Output of a DFT surrogate for materials that may not exist (not calculations)

(001) ZrPd6Ag surface in P4/mmm by ML-DFT (r2SCAN) → surface formation energy 1.45 J m-2
Sc4Co13Ni4Ag2 in I4/mmm by ML-DFT (r2SCAN) → bulk modulus K 151 GPa
Ba3Sr3Sc6Ge5S21 in P-1 by ML-DFT (r2SCAN) → formation energy per atom -1.79 eV/atom
La14ScAl in Pm by ML-DFT (r2SCAN) → estimated bandgap 0.00 eV
cadmium metaarsenate in P321 by ML-DFT (r2SCAN) → electron effective mass m* 0.266 m₀
MgNi4Sb in F-43m by ML-DFT (r2SCAN) (remark: without LO-TO splitting) → ω_max(Γ) 323 1/cm
(102) CoMn3N4 surface in I-42m by ML-DFT (r2SCAN) → vacuum work function 4.54 eV
Bi in Ag at 850 K by ML-DFT (r2SCAN) → grain boundary segregation free energy -0.30 eV
Nb2AlC(0001) [P6_3/mmc]/TlAlF4(001) [P4/mmm] interface by ML-r2SCAN+rVV10 with HSE06 band edges (remark: this method failed a lab check) → n-type Schottky barrier 1.98 eV
CaPdAl4 in Cmcm by ML-DFT (r2SCAN) → bare plasma frequency ωpl 5.12 eV
film of AgBr(100) [Fm-3m] on Bi2Te3(0001) [R-3m] by ML-r2SCAN+rVV10 with HSE06 band edges → valence band offset ΔEv (positive if lower in the substrate) -0.01 eV
monolayer SnSe2 on Bi(01-12) by ML-r2SCAN+rVV10 → unrelaxed separation energy per unit area 0.41 J m-2